Machine-learning estimates for real and hypothetical materials:

compound; space group; system; functional; remark; result
monoclinic CuZnGaS3 (copper zinc gallium sulfide); P21; (011) slab; ML-r2SCAN; -; specific surface energy 0.50 J/m²
hexagonal Ti7Nb6As2S5; P63mc; -; ML-r2SCAN; -; unscreened plasma frequency 2.21 eV
triclinic BeSi7B55As7; P1; V_As; ML-r²SCAN with HSE06 band edges; further charges may be stable; (+/0) donor level above the valence band 1.15 eV
GeW2O6; C2/c; -; ML-r2SCAN; -; formation enthalpy -1.97 eV atom⁻¹
orthorhombic Hf-Nb-Mn compound Hf3NbMn4; Pmmm; -; ML-r2SCAN; -; formation enthalpy 0.00 eV atom⁻¹
hexagonal Mn-Pd compound MnPd3; P63/mmc; (10-10) slab; ML-r2SCAN; -; WF 4.77 eV
amorphous Ge33Ga25Se42; -; -; ML-r²SCAN+rVV10; a learned potential made the glass; elastic modulus 50.2 GPa
hexagonal YGeF7; P6422; -; ML-HSE06; -; predicted energy gap 8.64 eV
Sr2Au3In; Fmmm; -; ML-r2SCAN; -; modulus of elasticity in shear 16.3 GPa
brownmillerite Ba2In2O5(100)/lorándite TlAsS2(001); -; -; ML-r²SCAN+rVV10 with HSE06 band edges; -; VBO (film relative to the substrate) -0.16 eV
triclinic Cs4Sc7HfLu4AsS23; P1; -; ML-r²SCAN+rVV10; -; modulus of elasticity in shear 17.8 GPa
cubic HScO2; Fd-3m; -; ML-DD-r²SCANH; -; predicted energy gap 7.63 eV
melt-quenched amorphous Co77Ni10Ti13; -; -; ML-r2SCAN; a learned potential made the glass; energy of formation 0.01 eV atom⁻¹
Nb6InGaSi2Mo6; R-3m; Si migration by the vacancy mechanism, path: the easiest; ML-r²SCAN on a learned potential's paths; -; activation energy for migration 2.19 eV
monoclinic RaCa6Ga2Bi2Rh2; P21; (001) slab; ML-r²SCAN+rVV10; -; specific surface energy 0.65 J/m²
orthorhombic Li3Mn3O8 (lithium manganese oxide); Pmna; neutral V_O, O-rich; ML-r2SCAN; -; defect formation energy 0.68 eV
Cs2BiSeS2; C2/c; -; ML-HSE06; -; predicted energy gap 1.87 eV
monoclinic Ta-Nb compound TaNb10; C2/m; (201) slab; ML-r2SCAN; -; WF 3.90 eV
monoclinic MgP2 (magnesium phosphide); C2/c; (100) slab; ML-RPBE; -; H adsorption energy (RPBE) 0.53 eV
CaTiO3/LaAlO3 on YAlO3(001); -; -; an ML model of a dielectric-dependent hybrid with spin–orbit coupling; this method failed a lab check; CBO (second layer relative to the first layer) 1.66 eV
D88 Ti5Si3(0001) on a cubic BaSnO3(100) substrate; -; -; ML-r²SCAN+rVV10; this method failed a lab check; ideal work of separation (W_sep) 3.82 J/m²
a-Al0.6Si0.4N1.13/SiGe heterojunction; -; -; ML-r²SCAN with hybrid band edges; "a learned potential made the glass; this method failed a lab check"; CBO (insulator relative to the semiconductor) 1.53 eV
Nb5Si3 on GaN(10-10); -; -; ML-r²SCAN with HSE06 band edges; this method failed a lab check; n-type Schottky barrier 0.90 eV
melt-quenched amorphous Bi10Cr11Fe64P15; -; -; ML-r2SCAN; a learned potential made the glass; energy of formation 0.08 eV atom⁻¹